crystal; space group; functional; total (electronic + ionic) dielectric constant
Bi3AlSe6; P2_1; ML-r2SCAN and r2SCAN+rVV10; 41.5
K2MoF5; Pnma; ML-r2SCAN+U and HSE06; 6.13